Estimated by a model fitted to DFT

AlTi4N3(0001) [P6_3/mmc]/Ca3WO6(001) [P2_1/c]; ML-predicted r2SCAN+rVV10 (remark: this method failed a lab check: work of separation); work per unit area to separate the interface into two free surfaces 2.5 J/m^2
Pm-3m YbHg(100) on P212121 BaGeO3(001); ML-predicted r2SCAN+rVV10 (remark: this method failed a lab check: work of separation); work per unit area to separate the interface into two free surfaces 1 J/m^2
P63/mmc Nb2AlC(0001) on I41/a SrZnF4(101); ML-predicted r2SCAN+rVV10 (remark: this method failed a lab check: work of separation); work per unit area to separate the interface into two free surfaces 2 J/m^2
La2O2S(0001) [P-3m1]/GeF2(101) [P2_12_12_1]; ML-predicted r2SCAN+rVV10; work per unit area to separate the interface into two free surfaces 0.6 J/m^2
TiRu(110) [Pm-3m]/Fe(110) [Im-3m]; ML-predicted r2SCAN+rVV10; work per unit area to separate the interface into two free surfaces 4.7 J/m^2
Cu(001) bonded to Ti-terminated Ti3AlC2(0001); ML-predicted r2SCAN+rVV10 (remark: this method has passed no lab check, and failed one on pairs that react); reversible work per unit area to separate the interface into two free surfaces 4.3 J/m^2
LaNi2(100) [Fd-3m]/Ba3TiS5(001) [I4/mcm]; ML-predicted r2SCAN+rVV10 (remark: this method failed a lab check: work of separation); work per unit area to separate the interface into two free surfaces 1 J/m^2
PtTe2(0001) [P-3m1]/NbIr(110) [P4/mmm]; ML-predicted r2SCAN+rVV10; work per unit area to separate the interface into two free surfaces 2.1 J/m^2